Properties predicted by machine learning (not simulated directly).

formula; theory; remark; result
Os3Ir–Al2O3 interface; ML-r2SCAN; "a learned potential made the glass; this method failed a lab check"; effective work function 4.7 eV
Au(111)/matlockite-structured BiOCl(001) interface; ML-r2SCAN+rVV10 with HSE06 band edges; -; electron barrier 0.4 eV